At the ML-r2SCAN meta-GGA level, CaCr2SiBi4SO16 (space group C2/c) shows a strongest infrared line's intensity of 2928 km/mol. According to ML-r2SCAN meta-GGA, NaAgPbF6 (space group P42nm) has a strongest infrared line's intensity of 409 km/mol. At the ML-r2SCAN+rVV10 and r2SCAN level, Ag2HgI4 (space group Immm) shows a strongest infrared line's intensity of 98 km/mol. At the ML-r2SCAN+rVV10 and r2SCAN level, Cd2OS (space group I-42d) shows a strongest infrared line's intensity of 716 km/mol. According to ML-r2SCAN+U and HSE06, SrCrSn(PO4)3 (space group R-3) has a strongest infrared line's intensity of 4176 km/mol. According to ML-r2SCAN+U and HSE06, CaCoAs2O7 (space group P-1) has a strongest infrared line's intensity of 845 km/mol. According to ML-r2SCAN+rVV10 and r2SCAN, Cs2CdPbCl6 (space group P21) has a strongest infrared line's intensity of 317 km/mol. According to ML-r2SCAN and HSE06, Mn3Ga2(SO3)6 (space group P21/m) has a strongest infrared line's intensity of 2866 km/mol. At the ML-r2SCAN meta-GGA level, Ba5La4MgMoO15 (space group P21/c) shows a strongest infrared line's intensity of 2782 km/mol. At the ML-r2SCAN and HSE06 level, Sc9In17Ga2O42 (space group P-1) shows a strongest infrared line's intensity of 4478 km/mol. At the ML-r2SCAN meta-GGA level, TmSc3O6 (space group Pcca) shows a strongest infrared line's intensity of 1704 km/mol. At the ML-r2SCAN meta-GGA level, Sr2ZnSi2O7 (space group P-421m) shows a strongest infrared line's intensity of 1594 km/mol. At the ML-r2SCAN+U and HSE06 level, SrCuCrF6 (space group P212121) shows a strongest infrared line's intensity of 382 km/mol. According to ML-r2SCAN meta-GGA, K3AlP2 (space group Ibam) has a strongest infrared line's intensity of 894 km/mol. According to ML-r2SCAN meta-GGA, YFe2OF7 (space group I4/mmm) has a strongest infrared line's intensity of 1626 km/mol. At the ML-r2SCAN and HSE06 level, SrCu2V2O8 (space group I-42d) shows a strongest infrared line's intensity of 3016 km/mol.